Machine-learning estimates, not calculations

ferroelectric orthorhombic HfO2, nearest-neighbor pair of a missing O atom and N at an O site
functional: ML-estimated HSE06
remark: shallow levels aren't counted
0/-1 thermodynamic level (from VBM): 4.17 eV